ML estimates for materials that may not exist (not simulated directly):

With ML-r²SCAN, we obtain for TiNi4Pt (space group No. 191) a plasma frequency of 3.38 eV.